In place of calculations or measurements, all entries below give a machine-learned model's estimate of what the named method would yield. Some random noise has been added.

In the estimated r²SCAN description of the iridium(001)/dinickel silicide (210) interface after the addition of 1.06 ML of H (remark: not checked against measurements), the separation energy per unit area (after relaxation, impurity kept on the side that minimizes the energy) is 2.0 J m⁻².
The value we adopt for the estimated r²SCAN interfacial work of separation of the indium(101)/corundum-type alumina(0001) boundary decorated with a sheet density of 8.9e14 B atoms per cm² (remark: not checked against measurements) is 1.0 J m⁻².
Within estimated r²SCAN+rVV10, the work of separation for an interface holding 5.5e14 atoms/cm² of C between palladium(001) and tetragonal zirconia-type zirconia(101) (remark: this method failed a lab check: a work of adhesion's change between two substrates) comes to 1.1 J m⁻².
The interfacial work of separation (both surfaces relaxed, impurity retained by the one that binds it more strongly) obtained with estimated r²SCAN+rVV10 for the ruthenium(0001)/molybdenum dioxide (100) boundary decorated with 8.5 atoms/nm² of N (remark: this method has passed no lab check, and failed one on pairs that react) is 2.0 J m⁻².
Entry for an overlayer of strontium(111) on C-terminated tungsten carbide (0001) with 4.3 atoms/nm² of F at the buried interface (remark: not checked against measurements): estimated r²SCAN interfacial work of separation (both surfaces relaxed, impurity retained by the one that binds it more strongly) = 3.75 J m⁻².
We report the estimated r²SCAN+rVV10 relaxed work of separation for tin(100) on zirconium nitride (001) with O at 1.00 monolayer coverage where the two meet (remark: this method has passed no lab check, and failed one on pairs that react) as 0.64 J m⁻².
The interfacial work of separation for the interface between rhodium(111) and corundum-type indium oxide (0001) containing 10.2 Cl atoms per square nanometre (remark: this method failed a lab check: a work of adhesion's change between two substrates), according to estimated r²SCAN+rVV10, is 0.6 J m⁻².
For iridium(001) deposited over B at 1 monolayer coverage on β-gallia-type alumina(100) (remark: this method failed a lab check: a work of adhesion's change between two substrates), we find the estimated r²SCAN+rVV10 work of separation (relaxed, with the impurity staying on whichever surface gives the lower energy) to be 1.0 J m⁻².
With the estimated r²SCAN+rVV10 functional, the relaxed separation work for the chromium(110)/Ti-terminated pentatitanium trisilicide (0001) stack with Si at a coverage of 0.68 ML between the layers (remark: this method has passed no lab check, and failed one on pairs that react) works out to 3.3 J m⁻².
